Machine-learning estimates for known or invented materials (not simulated directly)

## tetragonal Au8Pt5Cu5Sm2 (space group No. 107)
ML-r²SCAN results
intraband plasma energy at the r2SCAN level: 4.05 eV

## rhombohedral La8S3Te4Se (space group No. 166)
ML-r²SCAN+rVV10 results
intraband plasma frequency: 2.20 eV

## SrCu5P2 (space group Immm)
ML-r²SCAN results
intraband plasma frequency: 4.39 eV

## trigonal Sn5Ni6CuTi8 (space group No. 164)
ML-r²SCAN results
intraband plasma frequency: 1.57 eV

## orthorhombic RuFeSc (space group No. 74)
ML-r²SCAN results
intraband plasma frequency: 3.90 eV

## rhombohedral La10Ga9Si7Pd16Pt7 (space group No. 160)
ML-r²SCAN results
intraband plasma frequency: 2.69 eV

## tetragonal Nb16Ru3Mg4 (space group No. 123)
ML-r²SCAN results
intraband plasma frequency: 3.30 eV

## tetragonal SnTa4C2 (space group No. 129)
ML-r²SCAN results
intraband plasma frequency: 3.58 eV

## triclinic Ir3Nd5C (space group No. 1)
ML-r²SCAN results
intraband plasma frequency: 1.81 eV

## tetragonal Pt5CrSi (space group No. 123)
ML-r²SCAN results
intraband plasma frequency: 4.56 eV

## monoclinic Cu6Zn21AlNb (space group No. 12)
ML-r²SCAN results
intraband plasma frequency: 4.34 eV

## monoclinic Zn4NiGeRu2 (space group No. 8)
ML-r²SCAN results
intraband plasma frequency: 4.11 eV

## monoclinic Fe3ScZrY2As13 (space group No. 10)
ML-r²SCAN results
intraband plasma frequency: 2.12 eV

## orthorhombic RhPtLaSr (space group No. 62)
ML-r²SCAN results
intraband plasma frequency: 1.67 eV

## rhombohedral Fe2Ga2NbHf4 (space group No. 166)
ML-r²SCAN results
intraband plasma frequency: 2.72 eV

## orthorhombic Cu4Zn12Mg3La (space group No. 35)
ML-r²SCAN results
intraband plasma frequency: 4.31 eV

## orthorhombic NiTi6N4 (space group No. 63)
ML-r²SCAN results
intraband plasma frequency: 3.01 eV

## Ta2Cr2GaTeS7 (space group Imm2)
ML-r²SCAN results
intraband plasma frequency: 1.18 eV

## hexagonal Sn2Pd3Ca (space group No. 183)
ML-r²SCAN results
intraband plasma frequency: 4.41 eV

## triclinic Au2Pt2Ag3 (space group No. 2)
ML-r²SCAN results
intraband plasma frequency: 5.54 eV

## CoRuAlSi (space group P4mm)
ML-r²SCAN results
intraband plasma frequency: 4.30 eV

## triclinic W3CoZn4Nb5Ta4 (space group No. 1)
ML-r²SCAN results
intraband plasma frequency: 2.82 eV

## monoclinic NbBa3C (space group No. 12)
ML-r²SCAN results
intraband plasma frequency: 1.83 eV

## tetragonal Cu6Ta5YLaSi6 (space group No. 123)
ML-r²SCAN results
intraband plasma frequency: 2.78 eV

## tetragonal Zn3Rh4MgLa2 (space group No. 115)
ML-r²SCAN results
intraband plasma frequency: 3.26 eV

## hexagonal Zr5Sc4 (space group No. 191)
ML-r²SCAN results
intraband plasma frequency: 2.46 eV

## orthorhombic Sn2RhCa (space group No. 63)
ML-r²SCAN results
intraband plasma frequency: 4.25 eV

## orthorhombic Yb5BaSi2 (space group No. 71)
ML-r²SCAN results
intraband plasma frequency: 1.19 eV

## MgZn6Al5 (space group Cmmm)
ML-r²SCAN results
intraband plasma frequency: 9.40 eV

## orthorhombic TaSn3O8 (space group No. 71)
ML-r²SCAN results
intraband plasma frequency: 3.02 eV

## tetragonal WTaGe2 (space group No. 119)
ML-r²SCAN results
intraband plasma energy at the r2SCAN level: 4.04 eV

## tetragonal Ga9Rh3Y2 (space group No. 136)
ML-r²SCAN results
intraband plasma frequency: 3.25 eV